ML-r2SCAN predicts that ScNi4Si2 (space group Cmmm) has a bulk elastic modulus of 176 GPa.

ML-r2SCAN gives U6NiRu (space group Pm-3) a bulk elastic modulus of 151 GPa.

ML-r2SCAN predicts that uranium palladium antimonide (UPd₄Sb) (space group C2/m) has a bulk elastic modulus of 134 GPa.

ML-r2SCAN predicts that GaSi64 (space group P-43m) has a bulk elastic modulus of 93 GPa.

ML-r2SCAN predicts that Y<sub>2</sub>Ru<sub>2</sub>Si<sub>2</sub>B (space group C2/m, No. 12) has a bulk elastic modulus of 130 GPa.

ML-r²SCAN+rVV10 predicts that AgTaSb<sub>2</sub>S<sub>6</sub> (space group Cmc2<sub>1</sub>, No. 36) has a bulk elastic modulus of 31.4 GPa.

ML-r²SCAN+rVV10 gives MgSc<sub>3</sub>Te<sub>2</sub> (space group C2/m, No. 12) a bulk elastic modulus of 56 GPa.

ML-r2SCAN gives Ag<sub>2</sub>MnSe<sub>3</sub> (space group Imm2, No. 44) a bulk elastic modulus of 51.8 GPa.

ML-r2SCAN gives Zr<sub>5</sub>NbBi<sub>2</sub> (space group P-4m2, No. 115) a bulk elastic modulus of 112 GPa.

ML-r²SCAN+rVV10 predicts that YAsS<sub>4</sub> (space group P2<sub>1</sub>/c, No. 14) has a bulk elastic modulus of 25.3 GPa.

ML-r2SCAN predicts that Ta<sub>3</sub>Al<sub>2</sub>Ge (space group P6<sub>3</sub>/mmc, No. 194) has a bulk elastic modulus of 174 GPa.

ML-r2SCAN predicts that RhZr<sub>2</sub>Te<sub>4</sub> (space group C2/m, No. 12) has a bulk elastic modulus of 68 GPa.